Estimates from a network trained on simulations for real and hypothetical materials:

an ML model of a learned potential run on amorphous SiMgON (30 at.% Si, 8 at.% Mg, 50.3 at.% O and 11.8 at.% N) finished: density = 2.5 g/cm³
an ML model of a learned potential run on amorphous Ge-Te-Ga (41 at.% Te and 16 at.% Ga, balance Ge) finished: density = 5.2 g/cm³